{"formula": "In2PaCl6", "sg": "P2_1/c, monoclinic", "xc": "ML-r2SCAN+rVV10", "E_coh [eV per atom]": 3.93}
{"formula": "Zn4MoO5", "sg": "P4_2nm, tetragonal", "xc": "ML-r2SCAN", "E_coh [eV per atom]": 4.09}
{"formula": "La3RhGa3", "sg": "C2/m", "xc": "ML-r2SCAN", "E_coh [eV per atom]": 4.41}
{"formula": "CrRhPdS4", "sg": "Imma", "xc": "ML-r2SCAN", "E_coh [eV per atom]": 4.21}
{"formula": "Zr2AlGa4Si2Ir4Os", "sg": "Fmmm, orthorhombic", "xc": "ML-r2SCAN", "E_coh [eV per atom]": 5.88}
{"formula": "Sc12Mg5C15", "sg": "P-62m, hexagonal", "xc": "ML-r2SCAN", "E_coh [eV per atom]": 5.84}
{"formula": "Ca2MgIn2N4", "sg": "P2_1/m, monoclinic", "xc": "ML-r2SCAN", "E_coh [eV per atom]": 3.96}
{"formula": "CaNi4Sb12", "sg": "Im-3", "xc": "ML-r2SCAN", "E_coh [eV per atom]": 3.24}
{"formula": "Hg3Sn2As", "sg": "Cmc2_1, orthorhombic", "xc": "ML-r2SCAN", "E_coh [eV per atom]": 1.76}
{"formula": "Hf11Sc2IrRu8", "sg": "Cmc2_1, orthorhombic", "xc": "ML-r2SCAN", "E_coh [eV per atom]": 6.94}
{"formula": "AgZr8", "sg": "Cmcm", "xc": "ML-r2SCAN", "E_coh [eV per atom]": 5.33}
{"formula": "Sr4Ca3Zr2", "sg": "C2/m", "xc": "ML-r2SCAN", "E_coh [eV per atom]": 2.56}
{"formula": "C26H26BrN3O3", "sg": "P1, triclinic", "xc": "ML-r2SCAN+rVV10", "E_coh [eV per atom]": 4.95}
{"formula": "Sr4SnTaAs3", "sg": "P2_1, monoclinic", "xc": "ML-r2SCAN", "E_coh [eV per atom]": 4.00}
{"formula": "Zn3O4", "sg": "Pm-3, cubic", "xc": "ML-r2SCAN", "E_coh [eV per atom]": 3.43}
{"formula": "K2TlScSe4", "sg": "P2/m, monoclinic", "xc": "ML-r2SCAN+rVV10", "E_coh [eV per atom]": 3.71}
{"formula": "Sc12Ni5Zn", "sg": "Immm, orthorhombic", "xc": "ML-r2SCAN", "E_coh [eV per atom]": 4.36}
{"formula": "Zr3Al3Si2", "sg": "P-62m", "xc": "ML-r2SCAN", "E_coh [eV per atom]": 5.28}
{"formula": "PdRuTeO6", "sg": "P-31c", "xc": "ML-r2SCAN", "E_coh [eV per atom]": 4.19}
{"formula": "AlIr4Ge5", "sg": "P4/mmm, tetragonal", "xc": "ML-r2SCAN", "E_coh [eV per atom]": 5.36}
{"formula": "Li4MgZnSn2S8", "sg": "P1, triclinic", "xc": "ML-r2SCAN+rVV10", "E_coh [eV per atom]": 3.69}
{"formula": "Ra4ZnRe7B4O19", "sg": "Cmcm, orthorhombic", "xc": "ML-r2SCAN", "E_coh [eV per atom]": 6.22}
{"formula": "Mg6Ga2As3N3", "sg": "P6_3/mmc, hexagonal", "xc": "ML-r2SCAN", "E_coh [eV per atom]": 3.50}
{"formula": "Y(IO4)3", "sg": "P6_3/m, hexagonal", "xc": "ML-r2SCAN", "E_coh [eV per atom]": 3.29}